# Learned estimates of DFT results for known or invented materials (not calculations)

ML-r²SCAN run on Sc5Co4Pd (space group P4/mmm) finished: predicted energy gap = 0.00 eV
ML-r2SCAN with HSE06 band edges run on Y2O3 (yttrium sesquioxide) (space group C2/m), C-on-O substitution, optimal growth conditions for forming the defect (remark: further charges may be stable) finished: formation energy with the Fermi level at midgap = 2.96 eV
ML-r²SCAN run on BaGdO4(100) slab (space group C2/c) finished: valence band maximum below the vacuum level = 4.30 eV
ML-r²SCAN run on largely disordered Ta3Sr on amorphous Al2O3 with 2 O/nm² between them (remark: a learned potential made the glass) finished: W_sep (unrelaxed) = 3.36 J/m^2
ML-r²SCAN run on amorphous In31S69 (remark: a learned potential made the glass) finished: static dielectric constant = 14.4
ML-r2SCAN+rVV10 run on monolayer WSe2 on HfSiS finished: W_ad (unrelaxed) = 0.30 J/m^2
ML-HSE06 run on Ga2SbAs (space group Pmc21), (110) surface, from the bulk band edges finished: valence band maximum below the vacuum level = 4.83 eV
ML-r²SCAN run on crystalline Hf3ScC4 on amorphous HfO2 (remark: a learned potential made the glass) finished: W_sep (unrelaxed) = 3.72 J/m^2
ML-r2SCAN+rVV10 with HSE06 band edges run on Pbam Y4C5(010) on Pa-3 MgSe2(110) (remark: this method failed a lab check) finished: Schottky barrier Φ_n = 0.81 eV
ML-r2SCAN+rVV10 run on Sc2OsV(311) slab (space group Fm-3m) finished: E_vac − E_F = 3.36 eV
ML-r²SCAN run on amorphous Mo47Fe33B20 (remark: a learned potential made the glass) finished: ΔE_form = 0.11 eV per atom
ML-r²SCAN run on Mg18.5Ta15.2Si3.3O63 glass (remark: a learned potential made the glass) finished: predicted E_gap (incl. tail states) = 3.93 eV